According to ML-r2SCAN with HSE06 band edges, Ti3Ga/Ge(110) (remark: this method failed a lab check) has a Φ_Bn of 0.5 eV.

According to ML-r2SCAN with HSE06 band edges, Nb3Ga/H-terminated diamond(110) (remark: this method failed a lab check) has a Φ_Bn of 4.9 eV.

According to ML-r2SCAN with HSE06 band edges, NiAs/diamond(111) (remark: this method failed a lab check) has a Φ_Bn of 4.2 eV.

At the ML-r2SCAN with HSE06 band edges level, Ir/O-terminated diamond(001) (remark: this method failed a lab check) shows a Φ_Bn of 2.8 eV.

At the ML-r2SCAN with HSE06 band edges level, YS/GaN(10-10) (remark: this method failed a lab check) shows a Φ_Bn of 0.8 eV.

According to ML-r2SCAN with HSE06 band edges, TiRe on diamond(001) (remark: this method failed a lab check) has a Φ_Bn of 4.1 eV.

At the ML-r2SCAN with HSE06 band edges level, Pd2Si on Ga2AsSb(110) (remark: this method failed a lab check) shows a Φ_Bn of 0.1 eV.

According to ML-r2SCAN with HSE06 band edges, Lu5Si3/Si(110), with H segregated at the interface (remark: this method failed a lab check) has a Φ_Bn of 0.3 eV.

According to ML-r2SCAN with HSE06 band edges, W2B on Ga2AsP(001) (remark: this method failed a lab check) has a Φ_Bn of 1.0 eV.

According to ML-r2SCAN with HSE06 band edges, BeCu on β-Ga2O3(001) (remark: this method failed a lab check) has a Φ_Bn of 0.0 eV.

At the ML-r2SCAN with HSE06 band edges level, Zr2Ga/Si(111), with C segregated at the interface (remark: this method failed a lab check) shows a Φ_Bn of 0.4 eV.

According to ML-r2SCAN with HSE06 band edges, Au3In/CdSe(000-1) (remark: this method failed a lab check) has a Φ_Bn of 0.1 eV.